Neural-network predictions for real and hypothetical materials.

According to ML-DFT-r2SCAN, La2ZnO4 (space group Pnma) has an α_V/3 at room temperature of 6.3 10⁻⁶/K.

According to ML-DFT-r2SCAN, a (1 0 -1) slab of Li5Ti15V2Cr8O46 (space group P2/c) has an IP of 3.82 eV.

According to ML-r2SCAN+U and HSE06, Gd2Ni2O5 (space group Immm) has a total (electronic + ionic) dielectric constant of 19.0.

According to ML-r2SCAN+rVV10, an InP(100)/TeO2(100) junction (remark: this method failed a lab check) has an ideal work of separation (W_sep) of 1.08 J/m^2.

At the ML-DFT-HSE06 level, Pu2GeAs4H8CO14 (space group P-1) shows an estimated E_gap of 3.34 eV.

At the ML-DFT-r2SCAN level, NiPd4Au6 (space group C2/m) shows a formation energy per atom of -0.04 eV/atom.

At the ML-r2SCAN+rVV10 with HSE06 band edges level, La2Si2O7(011)/CaCd2As2(0001) shows a valence band lineup (film measured from the substrate) of -3.18 eV.

According to ML-r2SCAN+rVV10 with HSE06 band edges, CaCO3(10-14)/AsS2(100) has a valence band lineup (film measured from the substrate) of -1.56 eV.